These calculated values have been blurred a little, so none is exact

4H-SiC in P63mc, B_C substitutional defect and the O-on-C substitution on neighbouring sites by approximate HSE06 => binding energy (positive if they attract) (between neutral defects) 2.67 eV
polar orthorhombic HfO2, Zr-on-Hf substitution with Sr substituting for Hf as its nearest neighbour by approximate HSE06 (remark: the host may rearrange around Sr_Hf–Zr_Hf(+1); the host may rearrange around Sr_Hf(+1)) => energy gain upon Sr_Hf(+1) + Zr_Hf(0) → Sr_Hf–Zr_Hf(+1) 0.64 eV
α-Al2O3, single Zn atom replacing Al as a nearest neighbour of a single Mg atom replacing Al by approximate HSE06 => energy released by the reaction Mg_Al(0) + Zn_Al(0) → Mg_Al–Zn_Al(0) 0.3 eV
wurtzite GaN, 1NN complex of a vacancy on the N sublattice with the C-on-N substitution by approximate HSE06 => binding energy (positive if they attract) (between neutral defects) 3 eV
GeO2 in P42/mnm, Au migration by the interstitial mechanism, rutile, charge +1 by approximate r2SCAN => hopping barrier for long-range diffusion (along [0 0 1]) 0.29 eV
Hf0.5Zr0.5O2 in hafnia's polar orthorhombic form, with Hf and Zr in alternate (001) planes, Mg on the Hf sublattice and substitutional W on the Hf site side by side by approximate HSE06 (remark: the host may rearrange around Mg_Hf–W_Hf(+3); the host may rearrange around Mg_Hf–W_Hf(+2)) => E(+3/+2) − E_VBM 0.27 eV